| Crystal | Symmetry | Case | Functional | Remark | Result |
|---|---|---|---|---|---|
| stack of two Re2SiTe4 monolayers | - | - | ML-r²SCAN+rVV10 | this method failed a lab check | energy per unit area required to separate the layers 0.33 J m⁻² |
| Rb4CdF6 | #167 | - | ML-r²SCAN and r²SCAN+rVV10 | - | static dielectric constant 6.3 |
| scandium phosphate | #141 | P-on-Sc antisite | ML-DD-RSH-CAM | further charges may be stable | trap level Et − Ev (+/0) 3.2 eV |
| KNaTlIn2F8 | C2/c | - | ML-DFT (r2SCAN) | - | formation energy per atom -2.6 eV atom⁻¹ |
| cubic BeSe (110) on top of hexagonal Sc2O2S (0001) | - | - | ML-r²SCAN+rVV10 | this method failed a lab check | work per unit area to separate the interface into two free surfaces 0.7 J m⁻² |
| Ir (111) bonded to Pt-terminated PtCoO2 (0001) | - | - | ML-r²SCAN+rVV10 | this method failed a lab check | reversible work per unit area to separate the interface into two free surfaces 5.8 J m⁻² |
| Pu2Si2Cl | P-6m2 | - | ML-r²SCAN+rVV10 | - | shear modulus 38 GPa |
| Li8AsNb7O24 | R3 | neutral O vacancy, O-rich | ML-DFT (r2SCAN) | - | energy of formation 3.0 eV |
| K3ErV2S8 | #14 | - | ML-hybrid DFT (HSE06) | - | optical dielectric constant 4.7 |
| GaTi2V2Sb3 | #143 | - | ML-r²SCAN+rVV10 | - | bulk modulus K 104 GPa |
| BaSi4O9 | #59 | diffusion of interstitial Ba, ion charge: 2, path: the easiest | ML-HSE06 on a learned potential's paths | - | migration energy barrier 3.4 eV |
| GaAsSb (Sb content 25%)/MgS heterojunction on a (001) GaAs substrate | - | - | ML-HSE06 + SOC | this method failed a lab check | VBO (GaAs0.75Sb0.25 relative to MgS) 2.5 eV |
| Mg3Be8Al6GeSiN16 | P3m1 | (0001) surface | ML-DFT (r2SCAN) | - | ionization potential 4.7 eV |
| Mn2AlAu | #129 | - | ML-DFT (r2SCAN) | - | shear modulus 42 GPa |
| hcp Er (0001) on top of tetragonal MgF2 (100) | - | - | ML-r²SCAN+rVV10 | this method failed a lab check | work per unit area to separate the interface into two free surfaces 1.1 J m⁻² |
| amorphous Mg78Ti22 oxide | - | - | ML-r²SCAN+rVV10 | a learned potential made the glass | formation energy relative to the pure elements -3.0 eV atom⁻¹ |
| SrMg2O3(001) surface | #63 | - | ML-DFT (r2SCAN) | - | specific surface energy 1.0 J m⁻² |
| Ag6HgBr8 | #225 | - | ML-r²SCAN+rVV10 | without LO-TO splitting | highest-frequency Γ mode without LO–TO splitting 152 1/cm |
| Ca3InN3(041) surface | #63 | - | ML-DFT (r2SCAN) | - | ionization potential 3.2 eV |
| AlSb/In0.875Al0.125As on InAs0.6875P0.3125(110) | - | - | ML-HSE06 + SOC | this method failed a lab check | VBO (AlSb relative to In0.875Al0.125As) 0.4 eV |
| YSc9Co2Sb8 | #12 | - | ML-DFT (r2SCAN) | - | bulk modulus K 73 GPa |
| GaS monolayer on a Nb (110) electrode | - | - | ML-r²SCAN+rVV10 with HSE06 band edges | this method failed a lab check | n-type barrier height 1.5 eV |
| ordered Sr0.8Ca0.2O | #87 | Cr substituting for Ca | ML-r²SCAN with HSE06 band edges | further charges may be stable | trap level Et − Ev (+/0) 3.2 eV |
| RbK2Bi | Fm-3m | - | ML-r²SCAN+rVV10 | - | shear modulus 9 GPa |
| rubidium metatitanate | #62 | - | ML-DFT (r2SCAN) | - | hole effective mass mh* 7 m₀ |
| Cd3BeSe4 | P-43m | interstitial Cd, in the growth that favours it most | ML-r²SCAN with HSE06 band edges | further charges may be stable | defect formation energy at mid-gap 1.2 eV |
| Sc in Au at 900 K | - | - | ML-DFT (r2SCAN) | - | free energy of grain boundary segregation -0.1 eV |
| Ta5V2Si3(01-12) surface | #166 | - | ML-RPBE | - | adsorption energy of atomic oxygen at the GGA-RPBE level -2.2 eV |
| La5Pb3N9(001) surface | #64 | from the bulk band edges | ML-hybrid DFT (HSE06) | - | ionization potential 4.5 eV |
| stack of two LaCl3 monolayers | - | - | ML-r²SCAN+rVV10 | this method failed a lab check | energy per unit area required to separate the layers 0.31 J m⁻² |
| PbSn0.5Ti0.5O3/SrSnO3 heterojunction on a (001) SrTiO3 substrate | - | - | an ML model of a dielectric-dependent hybrid + SOC | this method failed a lab check | VBO (PbSn0.5Ti0.5O3 relative to SrSnO3) 1.6 eV |
| Zr5Se2(30-1) surface | #15 | - | ML-r²SCAN+rVV10 | - | specific surface energy 1.6 J m⁻² |